AlTiIr2 (I4/mmm)
functional: ML-r2SCAN meta-GGA
heat of formation: -1.1 eV atom⁻¹

Ga2O5Se (P21/c), (100) surface plane, from the bulk band edges
functional: ML-HSE06 hybrid DFT
ionisation energy: 8.1 eV

In2Nb (I41/amd)
functional: ML-r2SCAN meta-GGA
remark: without LO-TO splitting
maximum zone-center phonon frequency (no LO-TO splitting): 216 1/cm

β-Al0.5In0.25Ga1.25O3/β-AlIn0.5Ga0.5O3 on β-Al0.25Ga1.75O3(010)
functional: an ML model of a dielectric-dependent hybrid+SOC
remark: this method failed a lab check
conduction band offset (β-AlIn0.5Ga0.5O3 relative to β-Al0.5In0.25Ga1.25O3): -0.2 eV